Formula  Space group  Case  Theory  Remark  Result
amorphous In30Ag41S29  -  -  ML-r2SCAN with HSE06's shift  a learned potential made the glass; this method failed a lab check  predicted Tauc gap 0.93 eV
BaGaAlS4  P4/nbm  carriers: electrons  ML-HSE06 with spin-orbit coupling where it matters, over all directions  -  CBM effective mass 0.40 mₑ
a-(ZrO2)0.646(HfO2)0.312(P2O5)0.042  -  -  ML-r2SCAN+rVV10  a learned potential made the glass  energy of formation -3.59 eV/atom
KTa0.5Sb0.5O3/PbHf0.5Ti0.5O3 heterostructure, coherently strained to (001)-oriented BaZr0.25Ti0.75O3  -  -  an ML model of a dielectric-dependent hybrid + spin-orbit coupling  this method failed a lab check  valence band offset (KTa0.5Sb0.5O3 relative to PbHf0.5Ti0.5O3) -1.34 eV
InAsP (P fraction 0.25)/InAlAs (In fraction 0.5) heterostructure, coherently strained to (001)-oriented In0.375Al0.625As  -  -  ML-HSE06 + spin-orbit coupling  this method failed a lab check  valence band offset (InAs0.75P0.25 relative to In0.5Al0.5As) 0.32 eV
K2SrCl4  No. 141  -  ML-r2SCAN and r2SCAN+rVV10  -  εs 5.59
BaLa2S4  No. 122  -  ML-r2SCAN and r2SCAN+rVV10  -  high-frequency relative permittivity 6.43
Fm-3m potassium chloride (100) on a Cmcm magnesium dititanate (001) substrate  -  -  ML-r2SCAN+rVV10  this method failed a lab check  work of separation W_sep 0.46 J m-2
YIn11N12  No. 8  -  ML-GW (G0W0@r2SCAN)  -  predicted energy band gap 0.85 eV
amorphous In61Sn25Zn10Al4 oxide  -  -  ML-r2SCAN with HSE06's shift  a learned potential made the glass; this method failed a lab check  predicted Tauc gap 2.11 eV
Sc2Ge2O7  P21/c  (10-1) surface, from the bulk band edges  ML-r2SCAN  -  ionization potential 8.02 eV
TlAl15Sn8O32 (001) surface  No. 1  from the bulk band edges  ML-r2SCAN  -  ionization potential 5.65 eV
1L molybdenum ditelluride in contact with zinc (10-10)  -  -  ML-r2SCAN+rVV10 with HSE06 band edges  this method failed a lab check  Ec − EF at the interface 0.61 eV
NbZnAl2 (112) surface  No. 139  -  an ML model of the study of adsorption in HSE06 (starting from r2SCAN's structures)  -  ΔE_ads(CO) at the HSE06 level -2.04 eV
cadmium in tungsten at 800 K  -  -  ML-r2SCAN  -  free energy change per solute atom on segregation from the bulk to grain boundaries -1.42 eV
GdHoSeO2 (01-11) surface  No. 164  -  ML-r2SCAN  4f levels left out  ionization potential 4.96 eV
PaTaSe2Br2O2  R3m  -  ML-r2SCAN+rVV10  -  enthalpy of formation -2.06 eV/atom
CaRuF6  No. 2  -  ML-r2SCAN  -  predicted energy band gap 0.65 eV
Ca2GaIrO6 (10-1) surface  No. 12  -  ML-r2SCAN  -  ionization potential 5.25 eV
amorphous Ge82Ta18 oxide  -  -  an ML model of a learned potential  -  mass per unit volume 3.91 g/cc
a-(Y2O3)0.452(La2O3)0.161(SiO2)0.226(TiO2)0.161  -  -  ML-r2SCAN with HSE06's shift  a learned potential made the glass; this method failed a lab check  predicted Tauc gap 4.72 eV
a-GeO2–SiO2 (76 mol% GeO2, 24 mol% SiO2)  -  -  ML-r2SCAN  a learned potential made the glass  static relative permittivity 5.10
amorphous Sb17Te15Se68  -  -  ML-HSE06  a learned potential made the glass  predicted band gap excluding tail states 1.44 eV
Ba2CeMnO5  Imma  -  ML-r2SCAN+U  -  shear modulus 45.2 GPa
P-43m Cu3VS4 (100) on a P6_3/mmc boron nitride (0001) substrate  -  -  ML-r2SCAN+rVV10  this method failed a lab check  work of separation W_sep 0.52 J m-2
Y3GeTe2 (010) surface  No. 70  -  ML-RPBE  -  DFT (RPBE) adsorption energy for H* 0.15 eV
a-(Al2O3)0.523(SiO2)0.438(Ta2O5)0.039  -  -  ML-r2SCAN  a learned potential made the glass  predicted band gap (tail states included) 4.24 eV
La19Sm13Bi8O40  No. 1  -  ML-r2SCAN+rVV10, quasi-harmonic to first order  -  mean linear thermal expansion coefficient at 300 K from r2SCAN 6.3 ppm/K
Tc3La on an a-HfO2 substrate  -  -  ML-r2SCAN  a learned potential made the glass  W_sep (unrelaxed) 2.79 J m-2
a-Si0.6Y0.31Ta0.09O1.72N0.11  -  -  ML-r2SCAN  a learned potential made the glass  ΔEf -3.06 eV/atom
MgPdO3  P213  -  ML-r2SCAN+rVV10  -  CBM effective mass 2.64 mₑ
GaFe3Ag4Te2S6  No. 8  -  ML-HSE06  -  predicted energy band gap 1.22 eV